Values estimated by a neural network for real and hypothetical materials (not simulated directly).

compound  symmetry  functional  remark  result
Ca2LaPt  Pnma  ML-r2SCAN  -  plasma frequency ω_p 1.74 eV
NiAl2Te4  R-3m  ML-r2SCAN  without LO-TO splitting  highest phonon wavenumber at q = 0 (without LO–TO splitting) 395 1/cm